Machine-learning estimates, not calculations

At the ML-estimated r2SCAN+rVV10 level, fcc Cu(111) grown on trigonal Ni2In3(10-10) shows an ideal work of separation (W_sep) of 2.7 J/m2.
According to ML-estimated r2SCAN+rVV10, hexagonal Hf(10-11) grown on orthorhombic NiGe(001) has an ideal work of separation (W_sep) of 4.25 J/m2.
At the ML-estimated r2SCAN+rVV10 level, P-3m1 Cs2PtC2(11-20) on P63mc ZnO(10-10) shows an ideal work of separation (W_sep) of 0.95 J/m2.
According to ML-estimated r2SCAN+rVV10, P42/mnm TaO2(101) on R-3m KPrS2(10-14) (remark: this method failed a lab check: work of separation) has an ideal work of separation (W_sep) of 0.64 J/m2.
According to ML-estimated r2SCAN+rVV10, fcc Au(100) grown on tetragonal TiGa3(001) has an ideal work of separation (W_sep) of 2.95 J/m2.
According to ML-estimated r2SCAN+rVV10, cubic Fe4N(111) grown on cubic LaCd(100) has an ideal work of separation (W_sep) of 2.89 J/m2.
At the ML-estimated r2SCAN+rVV10 level, hexagonal ZrB2(10-11) grown on mullite-type Bi2Al4O9(010) (remark: this method failed a lab check: work of separation) shows an ideal work of separation (W_sep) of 0.78 J/m2.
According to ML-estimated r2SCAN+rVV10, Ru(0001) on a RuB2(110) substrate (remark: this method has passed no lab check, and failed one on pairs that react) has a separation work of 4.58 J/m2.